Estimated by a model fitted to DFT

Task: estimate the ML-estimated r²SCAN+rVV10 result for a film of CaMg₂N₂(0001) [P3̄m1] on Xe(111) [Fm3̄m].
Answer: work of separation 0.2 J/m²

Q: What does ML-estimated r²SCAN+rVV10 give for a film of Li₃Sb(100) [Fm3̄m] on Ag₂SiO₃(001) [P2₁2₁2₁]?
A: The work of separation is 2.4 J/m².

Task: estimate the ML-estimated r²SCAN+rVV10 result for R3m MoS2(0001) on F-43m GaSb(111)B.
Answer: work of separation 0.2 J/m²

Task: estimate the ML-estimated r²SCAN+rVV10 result for a film of CaSe(100) [Fm3̄m] on BaSnO₃(110) [Pm3̄m].
Answer: work of separation 0.8 J/m²

Q: What does ML-estimated r²SCAN+rVV10 give for a film of Pt(110) [Fm3̄m] on Cu₃Al(100) [Pmmn]?
A: The work of separation is 4.2 J/m².

Q: What does ML-estimated r²SCAN+rVV10 give for a film of CuAu(101) [P4/mmm] on WC(101̄1) [P6̄m2]?
A: The work of separation is 3.2 J/m².

Q: What does ML-estimated r²SCAN+rVV10 give for a film of Nb₅N₆(0001) [P6₃/mcm] on HfB₂(0001) [P6/mmm]?
A: The work of separation is 3.2 J/m².

Task: estimate the ML-estimated r²SCAN+rVV10 result for a film of BaHCl(001) [P4/nmm] on BaTe(100) [Fm3̄m].
Answer: work of separation 0.3 J/m²